All results below come from a machine-learned surrogate that estimates what the named method would give; none is a calculation or measurement. Some random noise has been added.

ML-HSE | interstitial Cu next to interstitial S in C (Fd-3m) | pairing energy for neutral pair from neutral constituents (positive = bound) | about 4.8 eV
Next is interstitial Cu next to a missing Mo atom (Cu_i–v_Mo) in molybdenite (MoS2) (P63/mmc), where ML-HSE puts the pairing energy for neutral pair from neutral constituents (positive if bound) at about 2.5 eV.
The ML-HSE number for the binding energy (positive if they attract) (between neutral defects) of the Liᵢ-V_W associate in tungstenite (WS₂) (P6₃/mmc) is 2.00 eV.
If ML-HSE is used for a B–F defect pair (B_{Cd}–F_{Te}) in zinc-blende cadmium(II) telluride, the resulting pairing energy (positive if bound) for neutral pair from neutral constituents is 0.59 eV.
